Estimates, from a fitted model

# ML-estimated electron affinity EA [eV]; ML-estimated bulk modulus [GPa]; ML-estimated band gap [eV]; ML-estimated dielectric constant ε_∞
CH5GeBr3N2: 3.46, 11, 2.98, 3.11
Hg3I2Br4: 4.20, 13, 2.99, 4.66
RuS1.536O0.384: 4.55, 190, 1.37, 12.7
CH6NPdCl3: 3.93, 14, 2.69, 3.04
RbBaI3: 1.36, 13, 4.90, 3.21
Sn0.9966Te0.94Se0.06: 4.21, 38, 0.22, 43.8
hexagonal SnH6S3CO3 (P63/m): 3.23, 12, 3.46, 3.22
HAg: 3.40, 55, 2.02, 7.6
Ba9Al3B6SbO15: 1.20, 68, 2.60, 4.17
SrSnH5Br3N2: 2.58, 17, 3.23, 3.63
Zn1.6Sn0.4N2: 4.04, 150, 1.49, 6.5
Mg3AlGa2As5: 3.58, 60, 1.57, 9.4
cubic potassium auride (Pm-3m): 2.04, 21, 1.78, 7.1
Si0.92Al0.08: 4.04, 90, 0.86, 13.3
Cu2CS3H4PN: 3.11, 25, 2.48, 4.56
Mg0.5Sn0.5O: 2.71, 61, 2.61, 4.75
H6Pt2C6IN9: 3.48, 14, 3.06, 3.33
SnH5CCl3P2: 3.28, 11, 3.31, 3.58
Li4BeP2: 2.03, 36, 2.21, 5.9
Li15Al3PbO13: 0.85, 79, 4.96, 3.02
SnH6CNF3: 2.39, 16, 4.84, 2.56
Zn0.74Sn1.26N2: 4.61, 130, 1.36, 6.7
Al3BSI9Br: 2.89, 10, 3.47, 3.91